Surrogate-model predictions

surrogate r2SCAN gives La_C bound to a nearest-neighbour C vacancy in TaC (rock-salt) a migration barrier of 4.26 eV.